Surrogate-model predictions

[estimated HSE06] ZnS (space group F-43m), Zr migration by the interstitial mechanism, zinc-blende, charge +1: migration barrier = 1.55 eV
[surrogate r2SCAN] monoclinic ZrO2, +1 state of Mn in interstitial configuration: migration energy = 2.78 eV
[ML-estimated HSE06] SiGe (space group F-43m), migration of interstitial Mn, ordered zinc-blende, charge -1: hopping barrier for long-range diffusion = 0.8 eV
[ML-predicted r2SCAN] BN (space group F-43m), Pd migration by the interstitial mechanism, zinc-blende, charge +1: activation energy for migration = 1.06 eV